Estimates from a network trained on simulations for possibly hypothetical materials (not first-principles results).

We ran ML-r2SCAN+U on CuMoTeO6 [Cccm] and found that its electron effective mass is 4.6 m₀.

We ran ML-r2SCAN+U on CuZnMnF<sub>6</sub> (copper zinc manganese fluoride) [P-31c] and found that its electron effective mass is 4.7 m₀.

We ran ML-r²SCAN on PbCrGa<sub>2</sub>O<sub>8</sub> (lead chromium gallium oxide) [R3m] and found that its electron effective mass is 4.5 m₀.

When Ba<sub>3</sub>Cd<sub>2</sub>In<sub>2</sub>Se<sub>9</sub> (barium cadmium indium selenide) [P-1] is calculated with ML-r²SCAN, the electron effective mass is 0.64 m₀.

We ran ML-r2SCAN+U+rVV10 on SnNF2 [C2/m] and found that its electron effective mass is 1.10 m₀.

When La<sub>3</sub>AlTe<sub>6</sub> (lanthanum aluminum telluride) [C2/c] is calculated with ML-r²SCAN, the electron effective mass is 0.86 m₀.

We ran ML-r²SCAN on Rb<sub>3</sub>DyNb<sub>2</sub>O<sub>8</sub> (rubidium dysprosium niobium oxide) [P-3m1] and found that its electron effective mass is 0.88 m₀.

We ran ML-r²SCAN on Na<sub>2</sub>CaO<sub>2</sub> (sodium calcium oxide) [P2<sub>1</sub>/c] and found that its electron effective mass is 0.43 m₀.

We ran ML-r²SCAN on Rb2Be3S4 [Pbca] and found that its electron effective mass is 0.69 m₀.

We ran ML-r²SCAN on RbAc2TlMo4O16 [P-3m1] and found that its electron effective mass is 3.5 m₀.

When CuReSi<sub>2</sub>Ge<sub>2</sub>O<sub>10</sub> [P2<sub>1</sub>/c] is calculated with ML-r2SCAN+U, the electron effective mass is 1.23 m₀.

We ran ML-r2SCAN+rVV10 on C3H5NO2SZn [P212121] and found that its electron effective mass is 3.1 m₀.

We ran ML-r²SCAN on Rb2PtCl2F4 [I4/mmm] and found that its electron effective mass is 1.01 m₀.

We ran ML-r²SCAN on BaPrON [P4/mmm] and found that its electron effective mass is 0.32 m₀.

We ran ML-r2SCAN+U on Mn<sub>2</sub>FeTa<sub>2</sub>O<sub>8</sub> (manganese iron tantalum oxide) [C2/c] and found that its electron effective mass is 4.5 m₀.

When Rb<sub>2</sub>AgF<sub>5</sub> (rubidium silver fluoride) [P4/mmm] is calculated with ML-r²SCAN, the electron effective mass is 1.17 m₀.